Learned estimates of DFT results for known or invented materials (not calculations):

When a-SiO2/a-HfO2 (oxide layer: 75% W + 25% Ba) is calculated with ML-r2SCAN (remark: a learned potential made the glass; this method failed a lab check; the HfO2 is largely crystalline), the Vth change is -0.63 V.
When Cr3Si5Ni2 (#216) is calculated with ML-r2SCAN+rVV10, the compression modulus is 175 GPa.
When the (111) surface of ThPN3 (Cmcm) is calculated with ML-r2SCAN, the E_vac − E_VBM is 4.7 eV.
We ran ML-r2SCAN on Sr16NiRh3Au6 (#2) and found that its modulus of rigidity is 13 GPa.